Machine-learning estimates for known or invented materials (not first-principles results).

ML-DFT (r2SCAN) run on lithium calcium zinc arsenide Li2CaZnAs2 (space group #115) finished: E_f = -0.95 eV atom⁻¹
ML-r2SCAN+rVV10 run on AgCdGaSe3 (space group Cm) finished: shear elastic modulus = 15.0 GPa
ML-DFT (r2SCAN) run on La2CoPt (space group Amm2) finished: estimated bandgap = 0.00 eV
ML-DFT (r2SCAN) run on crystalline Mo3Pd on amorphous Al2O3 with 2 O/nm² between them (remark: a learned potential made the glass; this method failed a lab check) finished: Φ_m,eff = 4.45 eV
ML-HSE06 on a learned potential's paths run on Ca2MoTeO8 (space group #3), calcium vacancy migration, ion charge: 2, path: the easiest finished: diffusion barrier = 1.42 eV
ML-DFT (r2SCAN) run on Ga0.74Al0.23Ti0.03Ox glass (remark: a learned potential made the glass) finished: formation energy = -2.47 eV atom⁻¹
ML-DFT (r2SCAN) run on CuNiV2O7 (space group C2), at 300 K finished: κ_L (isotopically pure) = 1.70 W/m-K
ML-DD-RSH-CAM run on lithium hafnium sulfide Li2HfS3 (space group #12), substitutional magnesium impurity at the lithium site (remark: further charges may be stable) finished: acceptor level (0/-) above E_v = 3.12 eV